formula  space group  case  theory  remark  result
amorphous As43Te57  -  -  ML-r²SCAN+rVV10  a learned potential made the glass  gravimetric density 5.4 g/cm^3
Th6CoN4  P4/mnc  -  ML-PBEsol  -  electrical resistivity at 300 K 37 micro-ohm cm
orthorhombic AlIn3LiP3STe  Imm2, no. 44  (100) surface plane  ML-r²SCAN+rVV10  -  E_surf 0.7 J m-2
monoclinic As12La7Se24Y21  P2_1, no. 4  -  ML-r²SCAN+rVV10  -  E_f -2.1 eV/atom
monoclinic B2Co3Zn  C2/m, no. 12  (001) surface plane  ML-r²SCAN  -  work function 4.3 eV
orthorhombic P2PbRh5  Immm, no. 71  (110) surface plane  an ML model of the study of adsorption in HSE06+D4 (starting from r²SCAN's structures)  -  E_ads of OH (HSE06+D4) -0.1 eV
rhombohedral AmB4O12Y3  R32, no. 155  -  ML-r²SCAN  -  electron effective mass 24 m_0
orthorhombic Au4Ga4Y3  Immm, no. 71  -  ML-PBEsol  -  electrical resistivity at 300 K 35 micro-ohm cm
Ru4AgGa5  P4/mmm  -  ML-r²SCAN  -  shear elastic modulus 76 GPa
Ta-Ti-Hf-Bi-O glass (cation ratio Ta:Ti:Hf:Bi = 36:25:23:16)  -  -  ML-r²SCAN+rVV10  a learned potential made the glass  gravimetric density 7.5 g/cm^3
hexagonal Ag33Li2PuSr21  P-6, no. 174  (0001) surface plane  ML-r²SCAN+rVV10  -  work function 2.8 eV
triclinic AgCr8Ir2Y4  P-1, no. 2  -  ML-r²SCAN  -  E_f -0.2 eV/atom
KMo2ClO4  Immm  -  ML-r²SCAN+U  -  shear elastic modulus 45 GPa
Cs20K6Rb4O5  Pmmn  -  ML-r²SCAN  -  E_f -0.5 eV/atom
Ca5Ir2Bi  I4/mcm  -  ML-r²SCAN  without LO-TO splitting  highest phonon wavenumber at q = 0 (without LO–TO splitting) 238 1/cm
KTaO3/K0.5Na0.5Ta0.75Nb0.25O3, strained to KTaO3 (001)  -  -  an ML model of a dielectric-dependent hybrid + SOC  this method failed a lab check  hole barrier from KTaO3 into K0.5Na0.5Ta0.75Nb0.25O3 -0.1 eV